Surrogate-model predictions

When the Na–vacancy complex (Na_i–V_O) in monoclinic HfO2 is calculated with estimated HSE06, the complex binding energy for V_O× + Na_i• → (V_O–Na_i)• (positive if bound) is 0.64 eV. We ran surrogate HSE06 on the Co–C complex (Co_i–C_i) in wurtzite GaN (space group P6_3mc) and found that its complex binding energy for EF at the CBM (positive if bound) is 1.63 eV.